crystal; space group; theory; result
trigonal CdCsAsBr6; No. 149; ML-r²SCAN+rVV10; estimated minimum direct band gap 3.39 eV
orthorhombic W3Rh4Ru2Ir6; No. 62; ML-r²SCAN; density of states at the Fermi level with spin-orbit coupling 0.639 per eV per atom